# Estimates from a network trained on simulations for real and hypothetical materials (not calculations)

the β-AlGaO3/β-(AlxIn1−x)2O3 (x = 0.75) interface on a (−201) β-Ga2O3 substrate was studied in an ML model of a dielectric-dependent hybrid with spin–orbit coupling (remark: this method failed a lab check), where its valence band step from β-Al1.5In0.5O3 to β-AlGaO3 equals -0.14 eV. the β-(AlxGa1−x)2O3 (x = 0.25)/β-Al0.75In0.5Ga0.75O3 interface on a (010) β-AlGaO3 substrate was studied in an ML model of a dielectric-dependent hybrid with spin–orbit coupling (remark: this method failed a lab check), where its valence band step from β-Al0.75In0.5Ga0.75O3 to β-Al0.5Ga1.5O3 equals -0.05 eV. β-AlIn0.25Ga0.75O3/β-Al1.5Ga0.5O3 on β-In0.25Ga1.75O3(010) was studied in an ML model of a dielectric-dependent hybrid with spin–orbit coupling (remark: this method failed a lab check), where its valence band step from β-Al1.5Ga0.5O3 to β-AlIn0.25Ga0.75O3 equals 0.05 eV. the BaSnxTi1−xO3 (x = 0.25)/LaScxLu1−xO3 (x = 0.75) interface on a (001) La0.5Y0.5AlO3 substrate was studied in an ML model of a dielectric-dependent hybrid with spin–orbit coupling (remark: this method failed a lab check), where its valence band step from LaSc0.75Lu0.25O3 to BaSn0.25Ti0.75O3 equals -0.50 eV. Within an ML model of a dielectric-dependent hybrid with spin–orbit coupling, the SrSnO3/NaTaO3 interface on a (001) KTaO3 substrate (remark: this method failed a lab check) is found to have a valence band step from NaTaO3 to SrSnO3 of -0.47 eV. the β-Al0.5In0.25Ga1.25O3/β-(AlxGa1−x)2O3 (x = 0.25) interface on a (−201) β-Al0.25Ga1.75O3 substrate was studied in an ML model of a dielectric-dependent hybrid with spin–orbit coupling (remark: this method failed a lab check), where its valence band step from β-Al0.5Ga1.5O3 to β-Al0.5In0.25Ga1.25O3 equals 0.19 eV. the β-(AlxGa1−x)2O3 (x = 0.375)/β-(AlxGa1−x)2O3 (x = 0.75) interface on a (001) β-Al0.25Ga1.75O3 substrate was studied in an ML model of a dielectric-dependent hybrid with spin–orbit coupling (remark: this method failed a lab check), where its valence band step from β-Al1.5Ga0.5O3 to β-Al0.75Ga1.25O3 equals 0.23 eV. the BaSnO3/KTaxNb1−xO3 (x = 0.25) interface on a (001) SrTiO3 substrate was studied in an ML model of a dielectric-dependent hybrid with spin–orbit coupling (remark: this method failed a lab check), where its valence band step from KTa0.25Nb0.75O3 to BaSnO3 equals -0.36 eV.